Estimated by a model fitted to DFT

- monoclinic zirconium(IV) oxide, Te_{i} diffusion, charge state +2: ML-predicted r2SCAN migration barrier 2.41 eV
- diamond-cubic elemental silicon, diffusion of Si-site Re via Si vacancies, charge state +1: ML-predicted r2SCAN migration barrier 2.06 eV
- zincblende aluminium arsenide, Br_{i} diffusion, charge state +1: estimated HSE06 migration barrier 1.27 eV
- wurtzite zinc monoxide, Ti_{i} diffusion, charge state +4: ML-predicted HSE06 migration barrier 1.51 eV